Estimates for ideal, clean interfaces

With surrogate r2SCAN+rVV10, we obtain for Sb(0001) bonded to TaC(001) (rock salt type) (remark: this method has passed no lab check, and failed one on pairs that react) a work of separation of 0.8 J/m². Calculations on orthorhombic SrCaGe(001) on β-TeO3(01-12) with surrogate r2SCAN+rVV10 yield a work of separation of 4.9 J/m². Calculations on orthorhombic SrSn(010) on tetragonal Ta3B2(111) with surrogate r2SCAN+rVV10 yield a work of separation of 1.7 J/m². Calculations on cubic LaPb3(110) on hexagonal Zr5Al3C(10-10) with surrogate r2SCAN+rVV10 yield a work of separation of 1.9 J/m². Calculations on Pnnm FeAs2(001) on P-3m1 CaMg2N2(0001) with surrogate r2SCAN+rVV10 yield a work of separation of 1.3 J/m². Calculations on cubic ScPd3(111) on hexagonal WC(11-20) with surrogate r2SCAN+rVV10 yield a work of separation of 4.2 J/m². With surrogate r2SCAN+rVV10, we obtain for P63/mmc Hf(10-10) on Pm-3m ErMg(100) a work of separation of 2.6 J/m². With surrogate r2SCAN+rVV10, we obtain for hexagonal Ru(0001) on rock-salt CdO(100) (remark: this method failed a lab check: work of separation) a work of separation of 1.9 J/m².